# Estimates from a network trained on simulations

When intermetallic CrAu6Cu (P4/mmm, tetragonal) is calculated with ML-r²SCAN, the elastic constant (C11) is 175 GPa.
We ran ML-r²SCAN on ZrGaGe (zirconium gallium germanide) (Cmmm, orthorhombic) and found that its elastic constant (C11) is 198 GPa.
We ran ML-r²SCAN on YbPd2In (Fm-3m) and found that its elastic constant (C11) is 137 GPa.
We ran ML-r²SCAN on intermetallic Y2Rh4CuZn3 (P-4m2, tetragonal) and found that its elastic constant (C11) is 160 GPa.